Learned estimates of DFT results for materials that may not exist:

| Crystal | Symmetry | Case | Functional | Remark | Result |
|---|---|---|---|---|---|
| MgAl4SiP6 | #24 | (011) facet, from the bulk band edges | ML-DFT-HSE06 | - | ionization energy 5.76 eV |
| Y4Si3Al | #166 | - | ML-DFT-r2SCAN | - | bulk modulus 79 GPa |
| Y (0001) on a Ti-terminated PbTiO3 (100) substrate | - | - | ML-r2SCAN+rVV10 | this method failed a lab check | work of separation 2.99 J/m² |
| Pt (111) on top of Dy2O2Te (101) | - | - | ML-r2SCAN+rVV10 with HSE06 band edges | this method failed a lab check; 4f levels left out | electron barrier 1.25 eV |
| SrTe (100)/cubic TaN (100) interface | - | - | ML-r2SCAN+rVV10 | this method failed a lab check | work of separation 0.72 J/m² |
| VMoO2 (vanadium molybdenum oxide) | #7 | - | ML-r2SCAN+U | without LO-TO splitting | highest zone-center phonon frequency 604 cm-1 |
| NaAlB2O5 | C2/c | at 300 K | ML-DFT-r2SCAN | - | isotopically pure lattice thermal conductivity 1.86 W/(m K) |
| Ba4Ga6O13 | P312 | - | ML-DFT-r2SCAN | - | predicted band gap 3.49 eV |
| Hf3Ti2GeB8 | #187 | - | ML-DFT-r2SCAN | - | plasma energy in r2SCAN 3.88 eV |
| amorphous SiO2/HfO2 with an oxide layer of 75% Po and 25% Ga | - | - | ML-DFT-r2SCAN | a learned potential made the glass; this method failed a lab check; the HfO2 is largely crystalline | threshold shift -0.720 V |
| La2Y2O5(O2) | #164 | - | ML-DFT-PBEsol | - | shear modulus 55 GPa |
| double-layer PdGa2Se4 | - | - | ML-r2SCAN+rVV10 | this method failed a lab check | work of separation 0.298 J/m² |
| Sb2Pt5S7 | #6 | - | ML-r2SCAN+rVV10 | without LO-TO splitting | highest zone-center phonon frequency 417 cm-1 |
| Bi | C2/m | dilute Ni solute | ML-r2SCAN+rVV10 | - | heat of solution from its element 1.30 eV |
| Mg4Au5Zn | P4/mmm | - | ML-DFT-r2SCAN | - | plasma frequency 8.08 eV |
| amorphous 96.9HfO2–3.1La2O3 (mol%) | - | - | ML-r2SCAN+rVV10 | a learned potential made the glass | density 9.30 g/cm³ |
| Cd0.5625Mg0.4375S0.5Se0.5/Hg0.3125Zn0.3125Mg0.375Se heterojunction, coherently strained to (110)-oriented InP | - | - | ML-HSE06 with spin–orbit coupling | this method failed a lab check | electron barrier from the first layer into the second -0.37 eV |
| SrCdMg3Te5 | P213 | - | ML-r2SCAN+rVV10 | - | predicted band gap 2.45 eV |
| Ti-Sn compound Ti8Sn7 | #225 | - | ML-DFT-r2SCAN | - | phonon-limited resistivity at 300 K 182 μΩ cm |
| Ag-Au compound AgAu3 | #221 | (110) facet | ML-DFT-r2SCAN | - | work function 4.83 eV |
| Y3TaO7 (100)/MgB4 (001) interface | - | - | ML-r2SCAN+rVV10 | this method failed a lab check | work of separation 1.77 J/m² |
| amorphous Si0.56Al0.44O1.65N0.087 | - | - | ML-DFT-r2SCAN | a learned potential made the glass | formation energy -2.86 eV/atom |
| Lu2Ga2FeBi2S11 | #2 | - | ML-DFT-HSE06 | - | predicted band gap 1.02 eV |
| CuAlSe2 (copper aluminum selenide) | #122 | neutral Cu monovacancy, Cu-rich | ML-DFT-r2SCAN | - | formation energy 0.20 eV |
| B21C2 | #12 | - | ML-DFT-r2SCAN | - | predicted band gap 0.00 eV |
| Be (0001) on a NbC (001) substrate | - | - | ML-r2SCAN+rVV10 | this method failed a lab check | work of separation 2.06 J/m² |
| ReGe2 (rhenium germanide) | #12 | - | ML-DFT-r2SCAN | - | bulk modulus 169 GPa |
| DyB3O6 | #21 | at 300 K | ML-DFT-r2SCAN | - | isotopically pure lattice thermal conductivity 5.6 W/(m K) |
| CaV3O7N | #8 | - | ML-DFT-HSE06 | - | predicted band gap 2.68 eV |
| amorphous Mo77N13Co10 | - | - | ML-DFT-r2SCAN | a learned potential made the glass; the modulus is about 15% above a fully relaxed glass's | Young's modulus 187 GPa |
| Zr9Ta6V2In2C16 | P63/mmc | (11-20) surface | ML-DFT-r2SCAN | - | surface energy 2.46 J/m2 |
| Sc3TaN3 (scandium tantalum nitride) | #63 | - | ML-DFT-r2SCAN | - | bulk modulus 192 GPa |